A fitted model's guesses for materials that may not exist (not calculations):

Formula & Space group & Method & Elastic constant (C12) [GPa] \\
\hline
tetragonal ZrMnIn$_5$ & P4/mmm & ML-DFT (r2SCAN) & 33 \\
trigonal SrMnV$_2$O$_8$ & P$\bar{3}$ & ML-r2SCAN+U & 11 \\
Sc4ZnCu2Al & R-3m & ML-DFT (r2SCAN) & 61 \\
triclinic AgS$_2$O$_7$ & P$\bar{1}$ & ML-DFT (r2SCAN) & 17 \\
hexagonal ordered PdIn$_{0.5}$Ga$_{0.5}$ & P6$_3$/mmc & ML-DFT (r2SCAN) & 111 \\
orthorhombic GaVOF$_3$ & Pbam & ML-r2SCAN+U & 61 \\
rhombohedral Mg$_3$FeAl$_3$Si$_2$ & R3m & ML-DFT (r2SCAN) & 46 \\
CaGdGaNi3 & Pna21 & ML-DFT (r2SCAN) & 60 \\
tetragonal Al$_3$Zn$_3$GaFe$_2$B$_2$ & P4/mmm & ML-DFT (r2SCAN) & 64 \\
cubic La$_4$NiAg$_{12}$ & Im$\bar{3}$m & ML-DFT (r2SCAN) & 61 \\
triclinic Zr$_2$Ta$_3$B$_2$Se$_4$ & P1 & ML-DFT (r2SCAN) & 48 \\
monoclinic Li$_2$InGe & P2$_1$/m & ML-DFT (r2SCAN) & 25 \\
triclinic Y$_3$ScP$_4$Se$_{16}$ & P1 & ML-DFT (r2SCAN) & 16 \\
RbLiBrCl & Immm & ML-r2SCAN+rVV10 & 13 \\
hexagonal PdCuGa & P$\bar{6}$2m & ML-DFT (r2SCAN) & 132 \\
orthorhombic YCrP$_3$ & Pbcm & ML-r2SCAN+rVV10 & 52 \\